ML estimates for materials that may not exist (not simulated directly)

We ran ML-r2SCAN with hybrid band edges on amorphous Hf0.6Zr0.4O2 on monolayer MoS2 (remark: a learned potential made the glass; this method failed a lab check) and found that its conduction-band offset ΔE_c (insulator relative to the semiconductor) is 2.10 eV.